Surrogate-model predictions for materials that may not exist:

Calculations on AuAlSnTe3 in Cmcm with ML-r2SCAN meta-GGA yield an interband ε2 (2 eV) of 20.8.

Calculations on Y2In in P4/mcc with ML-r2SCAN meta-GGA yield an interband ε2 (2 eV) of 10.6.

Calculations on MnGa2Ta in I4/mmm with ML-r2SCAN meta-GGA yield an interband ε2 (2 eV) of 23.6.

Calculations on InPdCu2Sc4 in R-3m with ML-r2SCAN meta-GGA yield an interband ε2 (2 eV) of 10.5.

With ML-r2SCAN+rVV10, we obtain for MnAu4Ba2Sb3 in P-4m2 an interband ε2 (2 eV) of 18.6.

With ML-r2SCAN meta-GGA, we obtain for ScNiLa2Se5 in Cmm2 an interband ε2 (2 eV) of 4.25.

Calculations on PdPTe4 in P2/m with ML-r2SCAN+rVV10 yield an interband ε2 (2 eV) of 23.8.

Calculations on MgNbCrPtRh8 in P4/mmm with ML-r2SCAN meta-GGA yield an interband ε2 (2 eV) of 34.6.

With ML-r2SCAN+rVV10, we obtain for Bi2RhNd in I4/mmm an interband ε2 (2 eV) of 14.5.

With ML-r2SCAN meta-GGA, we obtain for PtPdAlNb in Pmmm an interband ε2 (2 eV) of 16.2.

With ML-r2SCAN meta-GGA, we obtain for V2Ti2Mg3Ge3C in P4/m an interband ε2 (2 eV) of 19.6.

Calculations on Ba3In2Sn7Ir8 in Pmm2 with ML-r2SCAN meta-GGA yield an interband ε2 (2 eV) of 15.5.

With ML-r2SCAN meta-GGA, we obtain for La2Ni7Pt2Au4 in Pnnm an interband ε2 (2 eV) of 20.5.

With ML-r2SCAN meta-GGA, we obtain for Ga2W2YSb in P-6m2 an interband ε2 (2 eV) of 19.7.

Calculations on Zn3ScIn in Cmcm with ML-r2SCAN meta-GGA yield an interband ε2 (2 eV) of 22.9.

Calculations on Mo2Rh4Sc2C in I4/mmm with ML-r2SCAN meta-GGA yield an interband ε2 (2 eV) of 27.1.

Calculations on Fe2SeMn in Fm-3m with ML-r2SCAN meta-GGA yield an interband ε2 (2 eV) of 22.1.

Calculations on Al5Cu6Y in Fddd with ML-r2SCAN meta-GGA yield an interband ε2 (2 eV) of 26.1.

With ML-r2SCAN meta-GGA, we obtain for Ca6Pd2Au in P-31m an interband ε2 (2 eV) of 7.9.

Calculations on ZnMnSc3La2S6 in Cmc2_1 with ML-r2SCAN meta-GGA yield an interband ε2 (2 eV) of 5.73.

With ML-r2SCAN meta-GGA, we obtain for Ca8CN3S3 in R-3m an interband ε2 (2 eV) of 0.87.

With ML-r2SCAN meta-GGA, we obtain for WFe6Zn3Ta11 in I4_1/amd an interband ε2 (2 eV) of 27.2.

With ML-r2SCAN meta-GGA, we obtain for Y3Mg11Si4Ni4Os in P1 an interband ε2 (2 eV) of 20.1.

With ML-r2SCAN meta-GGA, we obtain for Ag3Ge5 in Pmm2 an interband ε2 (2 eV) of 23.5.